{"formula": "orthorhombic RuB₂(110)/trigonal La₂O₂Se(0001) stack, lattice match 2", "xc": "ML-r2SCAN+rVV10", "remark": "this method failed a lab check", "interface separation energy [J/m^2]": 1.42}
{"formula": "cubic TiW(111) [bcc (111)]/orthorhombic KNbO₃(100) stack", "xc": "ML-r2SCAN+rVV10", "remark": "this method failed a lab check", "interface separation energy [J/m^2]": 1.67}
{"formula": "orthorhombic SrHfO₃(001)/cubic RbBr(110) stack", "xc": "ML-r2SCAN+rVV10", "remark": "this method failed a lab check", "interface separation energy [J/m^2]": 0.61}
{"formula": "Fm-3m Au(111) on I-42d CuBSe2(101)", "xc": "ML-r2SCAN+rVV10", "remark": "this method failed a lab check", "interface separation energy [J/m^2]": 1.20}
{"formula": "cubic CdSe(110)/tetragonal Ga₂AsP(100) [zincblende (110)] stack", "xc": "ML-r2SCAN+rVV10", "remark": "this method failed a lab check", "interface separation energy [J/m^2]": 0.86}
{"formula": "tetragonal Si₃Ge(112) [diamond structure (110)]/cubic YPt₃(100) stack", "xc": "ML-r2SCAN+rVV10", "remark": "this method failed a lab check", "interface separation energy [J/m^2]": 4.24}
{"formula": "Cmcm ZrTe5(010) on P63/mmc Mg(0001)", "xc": "ML-r2SCAN+rVV10", "remark": "this method failed a lab check", "interface separation energy [J/m^2]": 0.60}
{"formula": "rhombohedral SrCeN₂(10-14)/cubic Si(100) stack, lattice match 2", "xc": "ML-r2SCAN+rVV10", "remark": "this method failed a lab check", "interface separation energy [J/m^2]": 1.95}